Values estimated by a neural network for real and hypothetical materials (not calculations):

Within ML-r2SCAN, Co3Ag2Pd23S9 [P-1] is found to have a Poisson coefficient of 0.377. Y2Ir4Sn3Sb [P-4m2] was studied in ML-r2SCAN, where its Poisson coefficient equals 0.389. Within ML-r2SCAN, Yb2GaPaS5 [Cmc21] is found to have a Poisson coefficient of 0.268. Ca4PdZn3 [Pmm2] was studied in ML-r2SCAN, where its Poisson coefficient equals 0.305. CaAl2Ag5Pd4 [P6/mmm] was studied in ML-r2SCAN, where its Poisson coefficient equals 0.345. Sr2Hf2Ir2OF2 [I4/mmm] was studied in ML-r2SCAN, where its Poisson coefficient equals 0.284. BaIn2Mn [P-6] was studied in ML-r2SCAN, where its Poisson coefficient equals 0.268. Within ML-r2SCAN, YbCuBr [P4/nmm] is found to have a Poisson coefficient of 0.289. Within ML-r2SCAN, Zn3Sn5PtC2 [Imma] is found to have a Poisson coefficient of 0.297. Sr3Al3VSi2O14 [P321] was studied in ML-r2SCAN, where its Poisson coefficient equals 0.285. Within ML-r2SCAN, Ru3ZnP2 [P1] is found to have a Poisson coefficient of 0.319. Within ML-r2SCAN, MnFe4Hf3 [P-3m1] is found to have a Poisson coefficient of 0.284. Rh6ZnPt [P4/mmm] was studied in ML-r2SCAN, where its Poisson coefficient equals 0.303. Sr2Ca2Ag3 [R-3m] was studied in ML-r2SCAN, where its Poisson coefficient equals 0.331. La9Y12Hf4Sc3N32 [R-3m] was studied in ML-r2SCAN+rVV10, where its Poisson coefficient equals 0.271. Within ML-r2SCAN, LaAg3S3 [R-3] is found to have a Poisson coefficient of 0.340. NdAs4Au [F-43m] was studied in ML-r2SCAN, where its Poisson coefficient equals 0.339. Ni3Ge7 [Im-3m] was studied in ML-r2SCAN, where its Poisson coefficient equals 0.373. Within ML-r2SCAN+rVV10, AcHF [R-3m] is found to have a Poisson coefficient of 0.282. Within ML-r2SCAN, LaCuAl [R-3c] is found to have a Poisson coefficient of 0.314. Within ML-r2SCAN+rVV10, VTcN4H4 [Pm] is found to have a Poisson coefficient of 0.252. Within ML-r2SCAN, Lu4Mg2CoPd7 [P4/mbm] is found to have a Poisson coefficient of 0.351. CdIn3 [P63/mmc] was studied in ML-r2SCAN, where its Poisson coefficient equals 0.439. Within ML-r2SCAN, La2MnSn [P4/mmm] is found to have a Poisson coefficient of 0.264.